{"formula": "amorphous 62SiO2·28PbO·10GeO2", "xc": "ML-r2SCAN+rVV10", "remark": "a learned potential made the glass", "ρ [g/cc]": 4.26}
{"formula": "amorphous Ta59Al41", "xc": "ML-r²SCAN", "remark": "a learned potential made the glass", "ρ [g/cc]": 11.48}
{"formula": "amorphous Ge18S8Se74", "xc": "ML-r2SCAN+rVV10", "remark": "a learned potential made the glass", "ρ [g/cc]": 4.00}
{"formula": "a-Ge22As41Te37", "xc": "ML-r2SCAN+rVV10", "remark": "a learned potential made the glass", "ρ [g/cc]": 5.16}
{"formula": "amorphous Co63Ba37 oxynitride with 10% N", "xc": "ML-r2SCAN+rVV10", "remark": "a learned potential made the glass", "ρ [g/cc]": 5.46}
{"formula": "amorphous 45La2O3·38.5Ta2O5·16.5SiO2", "xc": "ML-r2SCAN+rVV10", "remark": "a learned potential made the glass", "ρ [g/cc]": 6.82}
{"formula": "amorphous 41.4B2O3·38.7La2O3·19.8TiO2", "xc": "ML-r2SCAN+rVV10", "remark": "a learned potential made the glass", "ρ [g/cc]": 4.69}
{"formula": "amorphous 31.6Ta2O5·59.2TeO2·9.2PbO", "xc": "ML-r2SCAN+rVV10", "remark": "a learned potential made the glass", "ρ [g/cc]": 6.66}